Surrogate-model predictions

| formula | method | remark | work of separation [J/m²] |
|---|---|---|---|
| Im-3m Nb(110) on Fm-3m Mg2Si(110) | ML-predicted r2SCAN+rVV10 | this method failed a lab check: work of separation | 3 |
| sodium (100) with a nickel germanide (011) overlayer | ML-predicted r2SCAN+rVV10 | - | 1.4 |
| P6/mmm LaZn5(11-21) on Fm-3m TmN(100) | ML-predicted r2SCAN+rVV10 | this method failed a lab check: work of separation | 1.6 |
| YZn (100) with a Co$_2$MnSi (211) overlayer | ML-predicted r2SCAN+rVV10 | - | 3.3 |